1. HN₃Ti₂ (#36): ML-DFT-r2SCAN r2SCAN high-frequency relative permittivity 9
2. HgAl2Te4 (I-4): ML-HSEsol high-frequency relative permittivity 8.0
3. LiSmTiO4 (P4/nmm): ML-DFT-HSE06 high-frequency relative permittivity 4.1
4. Cd(OH)Cl (P-3m1): ML-DFT-r2SCAN high-frequency relative permittivity 3.3
5. O₂PtRb₂ (#71): ML-DFT-HSE06 high-frequency relative permittivity 3.8
6. Ge₃N₂O₇PoZr (#52): ML-r2SCANh high-frequency relative permittivity 4.1
7. Ag₃Bi₂Cs₃Se₅Te (#129): ML-DFT-r2SCAN r2SCAN high-frequency relative permittivity 9
8. Lu3InN4 (P2/c): ML-DFT-r2SCAN high-frequency relative permittivity 8
9. Ca₄H₆O (#137): ML-DFT-r2SCAN r2SCAN high-frequency relative permittivity 3.6
10. In₂S₆Zn₃ (#146): ML-DFT-r2SCAN r2SCAN high-frequency relative permittivity 5.5
11. Ba2SrCaSiN4 (P-1): ML-DFT-HSE06 high-frequency relative permittivity 5.4
12. MgSiO3 (Pbcn): ML-HSE06, on the structure from r2SCAN high-frequency dielectric constant (HSE06) 2.6
13. Au₂CdGeS₄ (#33): ML-DFT-r2SCAN high-frequency relative permittivity 6.2
14. LaO₉P₃ (#20): ML-DFT-r2SCAN high-frequency relative permittivity 2.6
15. AuMnO₆Te (#7): ML-r2SCAN+U and HSE06 high-frequency relative permittivity 5.9
16. Ag₅AsO₁₂PdSe₂ (#13): ML-DFT-r2SCAN high-frequency relative permittivity 4.6
17. KLiNaPS₄ (#82): ML-DFT-HSE06 high-frequency relative permittivity 3.6
18. PbY8In7O24 (P-1): ML-DFT-r2SCAN high-frequency relative permittivity 4.5
19. SrCo2(VO4)2 (P-1): ML-DFT-HSE06 high-frequency relative permittivity 3.9
20. B₂O₁₂Rb₃Ta₃ (#189): ML-r2SCANh high-frequency relative permittivity 3.7
21. CuGa3P2Se2 (P-4m2): ML-DFT-r2SCAN high-frequency relative permittivity 10
22. STeW (#58): ML-DFT-HSE06 high-frequency relative permittivity 12
23. C₁₂H₃₂Er₂O₂₂ (#2): ML-DFT-r2SCAN r2SCAN high-frequency relative permittivity 2.4
24. Bi₂NbO₁₀Te₂ (#15): ML-DFT-HSE06 high-frequency relative permittivity 5.2